Surrogate-model predictions

According to estimated r2SCAN, Cu substituting Ga and migrating via a Ga vacancy carrying total charge -4 in Ga2O3 (β-phase) has a migration energy of 1.96 eV. At the estimated HSE06 level, F substituting for O next to a Na_Ga substitution in crystalline InGaZnO4, with Ga and Zn ordered in rows (remark: shallow levels aren't counted) shows a transition level for +1/0 relative to the VBM of 0.45 eV. According to ML-HSE06, the Na interstitial directly beside O on the S sublattice in 2H-WS2 in P63/mmc has a binding energy for all-neutral constituents of 0.06 eV. According to ML-HSE06, Si occupying one P site and a single Se atom replacing P on neighbouring sites in zinc-blende InP has a charge-neutral pair binding energy of 1.6 eV. According to surrogate HSE06, one Ni atom in place of a host Zr atom immediately neighbouring one C atom in an interstitial position in monoclinic ZrO2 has a binding energy (positive if they attract) (between neutral defects) of 5 eV. According to surrogate HSE06, C in place of one N atom next to a Cl interstitial in h-BN has a binding energy of the neutral pair of 3.93 eV. At the ML-predicted HSE06 level, interstitially diffusing Sn with charge +2 in YOF in R-3m (rhombohedral) shows an activation energy for migration of 1.87 eV. At the surrogate HSE06 level, C on the W sublattice paired with Re on the W sublattice at nearest-neighbour distance in 2H-WSe2 in P63/mmc (remark: shallow levels aren't counted) shows a transition level above valence band (+1/0) of 0.11 eV. At the ML-predicted HSE06 level, vanadium at the silicon position neighboring gallium at the silicon position in 4H-SiC in P63mc shows a binding energy (positive if they attract) (Fermi level at mid-gap) of 0.13 eV. At the ML-HSE06 level, the 0 state of the Lu_Ge–V_Ge complex in Ge (diamond-cubic) shows a migration energy of 1.98 eV. According to ML-predicted HSE06, Ge on Si's site next to interstitial Cu in alpha-quartz SiO2 in P3221 has a binding energy in the neutral charge state of 1.27 eV. At the ML-estimated HSE06 level, K on the Ge site paired with a N_O substitution in rutile GeO2 shows a binding energy (positive if they attract) (K_Ge(0) + N_O(0) → K_Ge–N_O(0)) of 1.97 eV.